Predictions of a model fitted to DFT for real and hypothetical materials (not first-principles results).

[ML-r²SCAN+rVV10 with HSE06 band edges] chalcopyrite CuInTe2(110)/tetragonal BaCu2O2(001) interface, fit 2: band offset VBM(CuInTe2) − VBM(BaCu2O2) = 0.6 eV
[ML-r²SCAN+rVV10 with HSE06 band edges] orthorhombic CaSc2O4(100)/tetragonal Ag2BaGeS4(001) interface: band offset VBM(CaSc2O4) − VBM(Ag2BaGeS4) = -1.5 eV
[ML-r²SCAN+rVV10 with HSE06 band edges] orthorhombic LaGaO3(001)/orthorhombic Si2CN4(100) interface: band offset VBM(LaGaO3) − VBM(Si2CN4) = -1.0 eV
[ML-r²SCAN+rVV10 with HSE06 band edges] tetragonal SnO2(101)/CaZn2N2(0001) (P-3m1) interface: band offset VBM(SnO2) − VBM(CaZn2N2) = -2.4 eV
[ML-r²SCAN+rVV10 with HSE06 band edges] rhombohedral Ga2O3(0001)/monoclinic ZnAs2(100) interface: band offset VBM(Ga2O3) − VBM(ZnAs2) = -3.3 eV
[ML-r²SCAN+rVV10 with HSE06 band edges] cubic ZnGa2O4(110)/trigonal BaZnO2(01-12) interface: band offset VBM(ZnGa2O4) − VBM(BaZnO2) = -1.1 eV
[ML-r²SCAN+rVV10 with HSE06 band edges] trigonal Pr2O2S(0001)/cubic AlAs(111)A interface (remark: 4f levels left out): band offset VBM(Pr2O2S) − VBM(AlAs) = -2.2 eV
[ML-r²SCAN+rVV10 with HSE06 band edges] cubic BAs(110)/tetragonal PdS(110) interface: band offset VBM(BAs) − VBM(PdS) = 0.6 eV